Output of a DFT surrogate for materials that may not exist (not calculations)

When Cu4HfS5 in I4/m is calculated with ML-DFT-r2SCAN, the bandwidth of hyperbolic dispersion is 0.003 eV.

When monoclinic Cs2Hf9N12 in C2/m, No. 12 is calculated with ML-DFT-r2SCAN, the electronic DOS g(EF) is 0.153 per eV per atom.

When triclinic In2TaO5 in P1, No. 1 (300 K) is calculated with ML-DFT-r2SCAN, the frequency at 90% cumulative lattice thermal conductivity is 159 1/cm.

We ran ML-DFT-r2SCAN on trigonal SrRhIrO6 in P312, No. 149 and found that its electronic DOS g(EF) is 0.276 per eV per atom.

When rhombohedral Mg4Se3S in R3m, No. 160 (300 K) is calculated with ML-DFT-r2SCAN, the lattice thermal conductivity is 17.0 W/m·K.

We ran ML-DFT-HSE06 on trigonal LaBiO2S in P3m1, No. 156 and found that its estimated direct band gap with SOC is 3.04 eV.

We ran ML-DFT-r2SCAN on orthorhombic Ca4Y2ZnBi in Amm2, No. 38 and found that its lowest bare plasma energy over all polarisations is 1.19 eV.

We ran ML-DFT-r2SCAN on orthorhombic FeCo4Ni3Sn4 in Pmna, No. 53 and found that its density of states at the Fermi level with spin-orbit coupling is 0.495 per eV per atom.